Machine-learned estimates follow: all values approximate what the named method would give, and none is a calculation or measurement. Some random noise has been added.

In the estimated hybrid DFT (HSE06) description of C on O's site next to Mg on Sc's site in cubic Sc2O3 (Ia-3), the binding energy E<sub>b</sub> (neutral pair from neutral constituents, positive means attraction) is 1.09 eV.
Within the estimated hybrid DFT (HSE06) approximation, the pair binding energy (> 0 is attractive) for neutral defects for the Cl–Cl complex (Cl_O–Cl_i) in rhombohedral LaAlO3 (R-3c) takes the value 3.5 eV.
Within the estimated hybrid DFT (HSE06) approximation, the pair binding strength (energy by which the neutral pair lies below its separate neutral constituents) for the Sb_Mo substitutional defect and an extra titanium atom on the monolayer in adjacent positions in the ML MoTe2 lattice takes the value about 2.5 eV.
In the estimated hybrid DFT (HSE06) description of a missing Cu atom complexed with interstitial N in cuprite (Cu2O), the pairing energy (neutral pair from neutral constituents, positive if bound) is 1.0 eV.
